| compound | symmetry | system | theory | isotope-pure lattice thermal conductivity (LTC) [W m⁻¹ K⁻¹] |
|---|---|---|---|---|
| MgGd2S4 | P-3m1 | at 300 K | ML-r2SCAN meta-GGA | 3.8 |